Machine-learning estimates, not calculations

Calculations on the Cr_i-N_i complex in silicon with ML-estimated HSE06 yield a binding energy with the Fermi level at the valence band's top of 0.96 eV.